Estimated by a model fitted to DFT

Formula, Theory, Remark, Work of separation [J/m^2]
cobalt disilicide (111) on LaMg(110), estimated r2SCAN+rVV10, -, 3
SrSn(111) on copper gallium diselenide (110), estimated r2SCAN+rVV10, this method failed a lab check: work of separation, 1.2
titanium trisulfide (001) on Ba3As14(010), estimated r2SCAN+rVV10, -, 0.2
V3Ge(100) on indium bismuthide (001), estimated r2SCAN+rVV10, -, 1.9
gold(100) on LaPb3(110), estimated r2SCAN+rVV10, -, 2
tantalum diantimonide (20-1) on indium(110), estimated r2SCAN+rVV10, -, 1.2
molybdenum(100) on holmium monotelluride (100), estimated r2SCAN+rVV10, -, 2.7
nickel monoaluminide (110) on silver gallium selenide (101), estimated r2SCAN+rVV10, this method failed a lab check: work of separation, 1.4
lanthanum monotelluride (100) on ScRh3(111), estimated r2SCAN+rVV10, -, 2.5
Zr3Al3C5(0001) on Pd3S(001), estimated r2SCAN+rVV10, -, 3.3
InGaO3(0001) on germanium monosulfide (100), estimated r2SCAN+rVV10, -, 0.3
scandium aluminate (100) on aluminum fluoride (10-14), estimated r2SCAN+rVV10, -, 2.9
BaNbO3(110) on dicobalt silicide (001), estimated r2SCAN+rVV10, -, 1.5
hexagonal yttrium disilicide (10-11) on chromium(110), estimated r2SCAN+rVV10, -, 3
tantalum(111) on thorium monophosphide (100), estimated r2SCAN+rVV10, -, 2.7
Ru5Si3(110) on tetragonal barium titanate (110), estimated r2SCAN+rVV10, this method failed a lab check: work of separation, 1.6
I-42d AgInS2(101) on P4mm BaTiO3(110), estimated r2SCAN+rVV10, -, 0.7
Gd3BiO3(100) on PbBi2S4(001), estimated r2SCAN+rVV10, -, 1.2
indium(110) on calcium tungstate (101), estimated r2SCAN+rVV10, this method failed a lab check: work of separation, 0.4
yttrium monosilicide (111) on nickel disilicide (110), estimated r2SCAN+rVV10, -, 2.2
Ta2GaC(0001) on niobium ditelluride (20-1), estimated r2SCAN+rVV10, -, 2
rutile-type zinc fluoride (110) covered by nickel monoaluminide (110), estimated r2SCAN+rVV10, this method failed a lab check: a work of adhesion's change between two substrates, 0.8
ThGe(100) on Sr4As2O(101), estimated r2SCAN+rVV10, this method failed a lab check: work of separation, 0.9
molybdenum phosphide (0001) on La2Pd2O5(110), estimated r2SCAN+rVV10, this method failed a lab check: work of separation, 2.3
trimolybdenum silicide (110) on silver sulfate (011), estimated r2SCAN+rVV10, this method failed a lab check: work of separation, 2.6
Cu3Al(001) on Cu2MgSiSe4(010), estimated r2SCAN+rVV10, this method failed a lab check: work of separation, 1
yttrium sesquicarbide (110) on tungsten carbide (10-10), estimated r2SCAN+rVV10, -, 3.2
tantalum nitride (10-10) [P-6m2] on scandium(III) sulfide (001), estimated r2SCAN+rVV10, this method failed a lab check: work of separation, 0.6
lanthanum monotelluride (100) on PaAs(100), estimated r2SCAN+rVV10, -, 1.1
Al-terminated 211 MAX-type Ti2AlN(0001) covered by gallium(010), estimated r2SCAN+rVV10, "this method has passed no lab check, and failed one on pairs that react", 2
P63/mmc Os(10-10) on Fm-3m Ni(100), estimated r2SCAN+rVV10, -, 5
niobium phosphide (001) on tantalum diarsenide (10-1), estimated r2SCAN+rVV10, -, 3.1